| compound | symmetry | case | theory | remark | formation energy of the defect with the Fermi level at mid-gap, under growth conditions that favour it [eV] |
|---|---|---|---|---|---|
| CsPd2S3 | R-3m, rhombohedral | Na at an interstitial site | an ML model of the study of a defect (r2SCAN+rVV10, against HSE06's band edges) | further charges may be stable | 1.00 |